Estimated by a model fitted to DFT

crystal & symmetry & system & method & remark & result \\
\hline
2H-WSe2 & P63/mmc & nearest-neighbor pair of a vacancy on the selenium site and fluorine on the selenium site & ML-predicted HSE06 & shallow levels aren't counted & E(+1/0) − E_VBM 0.63 eV \\
3C-SiC & - & P_C-V_C complex & estimated HSE06 & - & binding energy (positive if they attract) (P_C(+1) + v_C(+2) → P_C–v_C(+3)) -0.53 eV \\
HfZrO4 & Pc & Mn on the Hf sublattice adjacent to a single W atom replacing Hf, an ordered alloy & surrogate HSE06 & shallow levels aren't counted & transition level above valence band (+5/+3) 0.34 eV \\
zinc-blende GaP & - & nearest-neighbor pair of Cl on the P site and a Ba_Ga substitution & surrogate HSE06 & - & binding energy (positive if they attract) (Ba_Ga(-1) + Cl_P(0) → Ba_Ga–Cl_P(-1)) 0.85 eV \\
zinc-blende GaAs & - & nearest-neighbor pair of a Na atom at an interstitial site and a Be atom occupying a Ga site & estimated HSE06 & - & binding energy of the pair in charge state 0 0.34 eV \\
CdTe & - & Hf_int [+2], zinc-blende & estimated r2SCAN & - & energy barrier for diffusion (excluding formation) 1.25 eV \\
cuprite Cu2O & - & Li_Cu substitutional defect and Be substituting for Cu side by side & ML-predicted HSE06 & - & energy released by the reaction Be_Cu(+1) + Li_Cu(0) → Be_Cu–Li_Cu(+1) 0.23 eV \\
zinc-blende ZnS & - & F occupying one S site in the first coordination shell of the Li interstitial & ML-HSE06 & - & reaction energy gain for F_S(+1) + Li_i(+1) → F_S–Li_i(+2) -0.18 eV \\
ZnSe & F-43m & P migration by the interstitial mechanism, zinc-blende, charge -1 & ML-estimated r2SCAN & - & migration barrier 0.89 eV \\
titanium(IV) oxide (TiO$_{2}$) & I4$_{1}$/amd, No. 141 & interstitial vanadium diffusion, anatase, q = +2 & surrogate HSE06 hybrid DFT & - & migration barrier 1.27 eV \\
zinc-blende SiGe & F-43m & Bi_Si-Cu_Si complex, an ordered alloy & ML-estimated HSE06 & shallow levels aren't counted & -1/-2 charge-state transition energy above the VBM 0.86 eV \\
α-Al2O3 & R-3c & F on O's site next to interstitial Cr & estimated HSE06 & - & binding energy of the neutral pair 1.84 eV \\
α-quartz SiO2 & P3221 & Cd on the Si site paired with O replacing a Si atom & estimated HSE06 & shallow levels aren't counted & transition level below conduction band (-2/-4) 1.34 eV \\
baddeleyite-type HfO2 & - & nearest-neighbour configuration of a single Sn atom replacing Hf and one Te atom in place of a host O atom & ML-estimated HSE06 & shallow levels aren't counted & ε(+8/+6) − E_V 0.25 eV \\
zinc-blende AlAs & - & vacancy on the As sublattice and Zn on the Al sublattice side by side & estimated HSE06 & shallow levels aren't counted & (0/-1) level measured from the valence band maximum 1.68 eV \\
InGaAs2 & P-4m2 & Li in interstitial configuration [+1], ordered zinc-blende & surrogate HSE06 & - & hopping barrier for long-range diffusion 0.48 eV \\
monoclinic ZrO2 & - & complex of Ge replacing a Zr atom and In in place of one Zr atom & ML-HSE06 & shallow levels aren't counted & thermodynamic +1/0 level above the valence band 0.53 eV \\
YF3 & - & diffusing Fe interstitials, q = +2, orthorhombic & ML-predicted r2SCAN & - & migration energy 1.51 eV \\
rutile GeO2 & P42/mnm & Zn_Ge-F_i complex & ML-estimated HSE06 & - & complex binding energy, Zn_Ge(0) + F_i(+1) → Zn_Ge–F_i(+1) 0.99 eV \\
diamond cubic Si & - & nearest-neighbour configuration of one Bi atom in place of a host Si atom and one K atom in an interstitial position & ML-predicted HSE06 & shallow levels aren't counted & ε(+2/0) − E_V 0.91 eV \\
bulk 2H-WS2 & - & Ca(i) with charge +2 & ML-predicted HSE06 & - & migration barrier 1.38 eV \\
hexagonal La2O3 & P-3m1 & nearest-neighbor pair of an O atom at an interstitial site and Ag at a La site & ML-estimated HSE06 & - & binding energy, neutral complex from neutral partners 0.81 eV \\
ceria (CeO2) & Fm-3m & oxygen substituting for cerium paired with a selenium atom occupying an oxygen site & surrogate HSE06 & shallow levels aren't counted & -2/-4 thermodynamic level (from VBM) 3.2 eV \\
bixbyite Y2O3 & - & diffusing B interstitials with charge +1 & ML-predicted r2SCAN & - & migration enthalpy 1.44 eV \\